{"compound": "MgN2", "space_group": "Pa-3", "system": "Mg vacancy diffusion, ion charge: 2, path: the easiest", "method": "ML-HSE06 on a learned potential's paths", "migration barrier [eV]": 1.5}
{"compound": "Ca6Fe8S15", "space_group": "I4/m", "method": "ML-r²SCAN", "remark": "without LO-TO splitting", "top optical phonon [cm-1]": 373}
{"compound": "bilayer Mn3As2Te6", "method": "ML-r2SCAN+rVV10", "remark": "this method failed a lab check", "work of separation [J/m²]": 0.39}
{"compound": "potassium niobate/BaxSr1−xTiO3 (x = 0.5) heterojunction on SrTiO3(001)", "method": "an ML model of a dielectric-dependent hybrid + SOC", "remark": "this method failed a lab check", "electron barrier from the first layer into the second [eV]": 0.6}
{"compound": "Rh2Pd3", "space_group": "Cmcm", "method": "ML-PBEsol", "bulk modulus [GPa]": 226}
{"compound": "ScPtGe2As5(001)", "space_group": "P21/m", "method": "ML-RPBE", "adsorption energy of CO by RPBE [eV]": -0.3}
{"compound": "TiNb2WSe2(001)", "space_group": "C2/m", "method": "ML-RPBE", "adsorption energy of H by RPBE [eV]": -0.1}
{"compound": "TlRe3Se4Cl2", "space_group": "P-1", "system": "vacancy on the Cl sublattice", "method": "ML-r2SCAN+rVV10 with HSE06 band edges", "remark": "further charges may be stable", "transition level above valence band (+1/0) [eV]": 1.2}
{"compound": "MgP2N4(11-20)", "space_group": "R-3", "system": "from the bulk band edges", "method": "ML-r²SCAN", "ionization energy [eV]": 6.3}
{"compound": "nickel monosilicide/germanium(111)", "method": "ML-r2SCAN with HSE06 band edges", "remark": "this method failed a lab check", "electron barrier [eV]": 0.6}
{"compound": "monolayer GeSe on Sn(101)", "method": "ML-r2SCAN+rVV10", "unrelaxed work of separation [J/m²]": 0.5}
{"compound": "Ca2ZnAs2", "space_group": "Ibam", "system": "substitutional C impurity at the As site", "method": "ML-DD-RSH-CAM", "remark": "further charges may be stable", "transition level above valence band (0/-1) [eV]": 0.2}
{"compound": "amorphous Ta67C33 oxide", "method": "ML-r2SCAN+rVV10", "remark": "a learned potential made the glass", "Young's modulus [GPa]": 76}
{"compound": "cubic zinc sulfide (110)/cadmium telluride (111)B heterojunction", "method": "ML-r2SCAN+rVV10 with HSE06 band edges", "valence offset (film less substrate) [eV]": -1.1}
{"compound": "Mg3Pa4Cr4As9P3", "space_group": "P2", "method": "ML-r²SCAN", "plasma frequency [eV]": 1.5}
{"compound": "niobium(110)/BiAlO3(11-20)", "method": "ML-r2SCAN+rVV10 with HSE06 band edges", "remark": "this method failed a lab check", "electron barrier [eV]": 0.7}